# Machine-learning estimates for materials that may not exist

We ran ML-r²SCAN on orthorhombic HfCo2Sc (111) in No. 25 and found that its surface energy γ is 2.13 J m⁻².